* Ta4RePt2 (P1, triclinic): ML-DFT-r2SCAN shear modulus 101 GPa
* ordered Sn2.5Ge2.5Pd2Rh3 (Pmmn, orthorhombic): ML-DFT-r2SCAN shear modulus 55 GPa
* Al6InGaCo11Rh9 (Fm-3m, cubic): ML-DFT-r2SCAN shear modulus 95 GPa
* Th2CAs (P4/mmm, tetragonal): ML-DFT-r2SCAN shear modulus 68 GPa
* Mg4CoRu3Rh2 (I4/mmm): ML-DFT-PBEsol shear modulus 69 GPa
* CeRbFeSnS4 (I-4): ML-DFT-r2SCAN shear modulus 17.7 GPa
* MgZr4Sc4RhAu (F-43m, cubic): ML-DFT-r2SCAN shear modulus 36.8 GPa
* ordered Sr0.5Ca1.5InGaO5 (Cmc2_1, orthorhombic): ML-DFT-r2SCAN shear modulus 57 GPa
* V2Mn12As7 (Pmma): ML-DFT-r2SCAN shear modulus 44.0 GPa
* NaPtRhO4 (P6_3/mmc, hexagonal): ML-DFT-r2SCAN shear modulus 39.4 GPa
* TcZrN (Fdd2): ML-DFT-PBEsol shear modulus 119 GPa
* BaNi2O3 (C2, monoclinic): ML-DFT-r2SCAN shear modulus 30.2 GPa
* LiCe4S5 (I4/m, tetragonal): ML-r2SCAN+U+rVV10 shear modulus 40.6 GPa
* Zr3Ga2Co9Si7 (R-3m, rhombohedral): ML-r2SCAN+rVV10 shear modulus 122 GPa
* SrCaCuO2I2 (I4mm): ML-r2SCAN+U shear modulus 21.6 GPa
* BaLaAuSe2S9 (Cmcm, orthorhombic): ML-r2SCAN+rVV10 shear modulus 13.1 GPa
* LiCu2Bi7Sb2 (R3m, rhombohedral): ML-r2SCAN+rVV10 shear modulus 15.1 GPa
* Ba3Sn (Pm-3m, cubic): ML-DFT-r2SCAN shear modulus 12.9 GPa
* ordered ZrGe0.5Si1.5 (Pmmn, orthorhombic): ML-DFT-PBEsol shear modulus 95 GPa
* Gd2Y2Co2Bi2Se11 (Ima2, orthorhombic): ML-r2SCAN+rVV10 shear modulus 30.1 GPa
* Li3ScNbV3Mn5Ge5 (Cm, monoclinic): ML-r2SCAN+rVV10 shear modulus 68 GPa
* Y2PtSSi2 (Pmc2_1, orthorhombic): ML-DFT-r2SCAN shear modulus 58 GPa
* Nd28Sn2O41 (P-1, triclinic): ML-DFT-r2SCAN shear modulus 45.2 GPa
* BiCrBPTe6 (P-1, triclinic): ML-r2SCAN+rVV10 shear modulus 14.1 GPa
* MnAg2Zn5 (I4/mmm, tetragonal): ML-DFT-r2SCAN shear modulus 36.9 GPa
* La6GaSn2 (P-62m): ML-DFT-r2SCAN shear modulus 21.2 GPa
* Rb4NaVMo3O14 (P-1, triclinic): ML-r2SCAN+U shear modulus 11.1 GPa
* AgGa2Al9 (P4/mmm, tetragonal): ML-DFT-r2SCAN shear modulus 29.3 GPa
* CaNi35Zn22Ge6 (Cmmm, orthorhombic): ML-DFT-r2SCAN shear modulus 60 GPa
* Sc2Co2NiSi (Cmcm, orthorhombic): ML-DFT-r2SCAN shear modulus 73 GPa
* Ba6Ga5C (R-3c, rhombohedral): ML-DFT-r2SCAN shear modulus 15.4 GPa
* CoIrP (Pnma, orthorhombic): ML-DFT-r2SCAN shear modulus 82 GPa